Properties predicted by machine learning for possibly hypothetical materials:

crystal; symmetry; system; method; phonon frequency below which 90% of the heat is carried [cm⁻¹]
Gd2TcMoO8; C2/c; at 300 K; ML-r²SCAN+U; 221
Rb2SrCr2O8; R-3m; at 300 K; ML-r2SCAN; 238
Cs3AlSe3; P213; at 300 K; ML-r²SCAN+rVV10; 60.7
Sc2S3; R-3c; at 300 K; ML-r2SCAN; 193
Na5CoO2Te; P4/mmm; at 300 K; ML-r2SCAN; 172
Au2InBS4; I-4; at 300 K; ML-r2SCAN; 158
TlCr2F6; C2; at 300 K; ML-r²SCAN+U; 359
Sr2ZnIrO6; Fm-3m; at 300 K; ML-r2SCAN; 252
ScH2I; R-3m; at 300 K; ML-r²SCAN+rVV10; 176
Gd2OSeF2; P63/m; at 300 K; ML-r2SCAN; 132
Bi3InS6; R3m; at 300 K; ML-r²SCAN+rVV10; 114
ordered ZnTe0.25S0.75; R3m; at 300 K; ML-r2SCAN; 100
ZnSnO3; R3c; at 300 K; ML-r2SCAN; 176
Y4AlBi3Se12; P21/m; at 300 K; ML-r²SCAN+rVV10; 91
Sr2PdSe; R-3m; at 300 K; ML-r²SCAN+rVV10; 106
La9Lu3As4N8; Pmmn; at 300 K; ML-r2SCAN; 221
Na2Ca2MnH8; Pbam; at 300 K; ML-r2SCAN; 176
Ba2CaBi2; Cmc21; at 300 K; ML-r²SCAN+rVV10; 60.5
SmY3O6; Ia-3; at 300 K; ML-r2SCAN; 135
Cr2Cd2TeS8; P-1; at 300 K; ML-r²SCAN+rVV10; 113
La2In2Sb3As; C2; at 300 K; ML-r²SCAN+rVV10; 83
Ga4SnAs2Se; I-42m; at 300 K; ML-r²SCAN+rVV10; 101
MgP2O4; P42/mbc; at 300 K; ML-r2SCAN; 287
BaCsF6; P-1; at 300 K; ML-r2SCAN; 167
NdPO4; P21212; at 300 K; ML-r2SCAN; 155
CsYSe4; P4/nbm; at 300 K; ML-r²SCAN+rVV10; 102
ordered Ba0.2Ca0.8Te; C2/m; at 300 K; ML-r²SCAN+rVV10; 91
ZrSiNiO5; R3c; at 300 K; ML-r2SCAN; 181
Sr3Mn2TeO9; P-3m1; at 300 K; ML-r²SCAN+U; 329
Ho2ZnS4; Fd-3m; at 300 K; ML-r²SCAN+rVV10; 88
Y2Cr2Cl3F9; P3; at 300 K; ML-r²SCAN+U; 153
SrAu2(P2O7)2; R3m; at 300 K; ML-r2SCAN; 226